Formula & Space group & Functional & Result \\
\hline
MgZr2Ir3 & P4/mmm & ML-r2SCAN & interband ε$_{2}$ at 3 eV 14.9 \\
orthorhombic TaCu$_{2}$RbTe$_{4}$ & Ama2 & ML-HSE06 & optical reflectivity at photon energies below E$_{g}$ 0.188 \\
FeCoGe2 & P21 & ML-r2SCAN & √⟨v_F²⟩ 1.89 ×10⁵ m/s \\
monoclinic Zn$_{5}$Ni$_{2}$Ti$_{4}$ & P2/m & ML-r2SCAN & Pugh's ductility index (B/G) 2.34 \\
film of Y(0001) on HfN(001) & - & ML-r2SCAN+rVV10 & film–substrate separation 2.49 Å \\
Rh$_{2}$UO$_{6}$ & P4$_{2}$/mnm, no. 136 & ML-r2SCAN & optical reflectivity at photon energies below E$_{g}$ 0.263 \\
orthorhombic Sr$_{2}$BAlO$_{5}$ & Ima2 & ML-r2SCAN & lattice vibrational free energy at 50 K 80.4 meV per atom \\
tetragonal USiSe & I4/mmm & ML-r2SCAN & cohesive energy (E$_{coh}$) 5.22 eV atom⁻¹ \\